Estimates, from a fitted model

Columns: ML-estimated melting point [K]; ML-estimated volume per atom [Å³]; ML-estimated heat of formation [eV/atom]; ML-estimated bulk modulus [GPa]; ML-estimated Debye characteristic temperature [K]
Na3TbBr6 | 854 31 -1.98 16.2 163
AgCu2SbS4 | 889 21 -0.26 65 256
Dy2Rh2Pb | 1552 21 -0.76 100 205
CsSnON | 1214 21 -0.94 54 237
MoPt3 | 1954 14.9 -0.22 270 314
Ag3SnI5 | 616 34 -0.36 17.5 106
Ba0.21Sr0.79F2 | 1597 16.9 -4.22 66 350
Cr3.61Pd0.39 | 1806 12.5 0.07 178 492
Cd12I10P6Pr | 983 30 -0.59 30.8 160
Na3GaCl6 | 705 24 -1.85 19.9 234
GdN3S | 1147 14.8 -0.56 69 332
NaCs2Sb | 799 42 -0.53 14.1 119
hexagonal GdIn2 (P6/mmm, hexagonal) | 1531 26 -0.58 60 204
Pd2Pb3Se3S2 | 1033 24 -0.43 41.9 164
Cd3GaAgS5 | 1348 23 -0.69 59 228
MnIn | 1173 18.1 -0.02 64 278
Ir3In2S2 | 1470 17.8 -0.42 129 257
Cs3TbI6 | 992 51 -1.75 10.4 98.1
KAlSe2 | 1118 28 -1.35 21.9 191
BaTlI3 | 774 43 -1.48 16.0 106
LuZn2 | 1334 19.1 -0.42 77 270
NiPtGe | 1222 13.4 -0.40 191 261
Cr4Se3O3 | 1572 14.6 -1.45 82 336
triclinic KH2Br3O9 (P1, triclinic) | 466 14.5 -0.44 18.2 240